Properties predicted by machine learning for known or invented materials (not simulated directly):

When a substitutional Pb impurity at the Ga site in orthorhombic Ga2O9Pd3 (#38) is calculated with ML-DD-RSH-CAM (remark: further charges may be stable), the trap level E_t − E_v (0/−) is 2.48 eV.

When an Al monovacancy in rhombohedral AlSeSi (#166) is calculated with ML-r2SCAN+rVV10 with HSE06 band edges (remark: further charges may be stable), the trap level E_t − E_v (0/−) is 0.29 eV.